Surrogate-model predictions

α-Al2O3, 1NN complex of Hf on the Al sublattice with interstitial C / surrogate HSE06 / energy lowering upon pairing, Hf_Al(+1) + C_i(+4) → Hf_Al–C_i(+5) -1.67 eV
β-Si3N4 [P63/m], Ga_Si substitution paired with interstitial H / surrogate HSE06 (remark: shallow levels aren't counted) / transition level below conduction band (0/-2) 1.74 eV
ZrO2 [P42/nmc], migration of interstitial K, tetragonal, charge +1 / ML-r2SCAN / activation energy for migration 1.62 eV
molybdenite (MoS2) [P63/mmc], first-neighbour pair formed by the La-on-Mo substitution and the Ca_Mo substitutional defect / surrogate HSE06 / association energy for Ca_Mo(0) + La_Mo(0) → Ca_Mo–La_Mo(0) 1.3 eV
zinc-blende AlAs, Cd occupying one Al site and N at an interstitial site side by side / surrogate HSE06 / binding energy (positive if they attract) (Fermi level at the conduction band's bottom) -0.43 eV
monoclinic HfO2, In_i(+1) / ML-predicted r2SCAN / migration enthalpy 2.25 eV
zinc-blende GaAs, Cd_Ga-Cu_Ga complex / estimated HSE06 / charge-conserving binding energy for Cd_Ga(-1) + Cu_Ga(-1) → Cd_Ga–Cu_Ga(-2) -0.16 eV
bixbyite In2O3, nearest-neighbor pair of a missing O atom and Br on the O site / ML-HSE06 / binding energy for E_F pinned at the conduction band's bottom 0.2 eV
4H-SiC, Ge on C's site next to Ta on C's site / ML-predicted HSE06 / pair binding energy (Ge_C(0) + Ta_C(0) → Ge_C–Ta_C(0)) 0.1 eV
WS2 [P63/mmc], Ge in interstitial configuration [-2], bulk 2H / ML-HSE06 / diffusion barrier 1.12 eV
Si2N2O [Cmc21], Mo atom occupying a Si site paired with substitutional S on the N sublattice / ML-predicted HSE06 (remark: shallow levels aren't counted) / transition level above valence band (0/-1) 4.98 eV
zircon-type HfSiO4, one Y atom in place of a host Si atom paired with Cd occupying one Si site at nearest-neighbour distance / surrogate HSE06 (remark: shallow levels aren't counted) / energy of the +1/0 transition above the valence band top 0.8 eV
InGaZnO4 [P2/m], substitutional Ag on the Ga site directly beside Ga occupying one Zn site, an ordered alloy / estimated HSE06 (remark: shallow levels aren't counted) / +1/0 level, VBM-referenced 0.54 eV
zinc-blende ZnS [F-43m], B on Zn's site next to interstitial vanadium (V, which isn't a vacancy) / surrogate HSE06 (remark: shallow levels aren't counted) / transition level above valence band (+2/+1) 2.11 eV
zinc-blende GaSb [F-43m], V_Sb defect and Al substituting for Ga side by side / ML-HSE06 (remark: shallow levels aren't counted) / ε(+1/-1) above the valence band maximum 0.37 eV
silicon, Pd_Si-O_i complex / ML-predicted HSE06 / energy gain upon Pd_Si(0) + O_i(0) → Pd_Si–O_i(0) 0.57 eV